# Predictions of a model fitted to DFT for known or invented materials (not first-principles results)

Compound  Method  Remark  Mean bond length [Å]
a-W₀.₈Nb₀.₁₇Al₀.₀₃  ML-DFT (r2SCAN)  a learned potential made the glass  2.908
melt-quenched amorphous AlMgBOxNy (Al:Mg:B = 76:15:9, O:N = 57:43)  ML-r2SCAN+rVV10  a learned potential made the glass  1.849
amorphous Te69Ta31 oxide  ML-r2SCAN+rVV10  a learned potential made the glass  1.959
a-Ag₀.₆₃La₀.₃₇  ML-r2SCAN+rVV10  a learned potential made the glass  3.145
melt-quenched amorphous Nb₀.₇₂Ti₀.₂₈O₂.₃₆  ML-r2SCAN+rVV10  a learned potential made the glass  1.949
melt-quenched amorphous Hf₀.₆₃W₀.₂₈Si₀.₀₉O₂.₂₈  ML-r2SCAN+rVV10  a learned potential made the glass  2.000
melt-quenched amorphous La₀.₈₁In₀.₁₄Nb₀.₀₅O₁.₅₅  ML-r2SCAN+rVV10  a learned potential made the glass  2.401
amorphous Fe38Co40B11Si11  ML-DFT (r2SCAN)  a learned potential made the glass  2.485
melt-quenched amorphous Te₀.₃₉Nb₀.₂₆La₀.₂₃Pb₀.₁₂O₁.₈₉₅  ML-r2SCAN+rVV10  a learned potential made the glass  2.208
amorphous Zr85La15  ML-DFT (r2SCAN)  a learned potential made the glass  3.286
a-Zr₀.₅₈Fe₀.₃₇Mo₀.₀₅  ML-DFT (r2SCAN)  a learned potential made the glass  2.984
melt-quenched amorphous Si–C–N–H (17 at.% Si, 26 at.% C, 10 at.% N and 47 at.% H, 2.217 g/cm3)  ML-r2SCAN+rVV10  a learned potential made the glass  1.754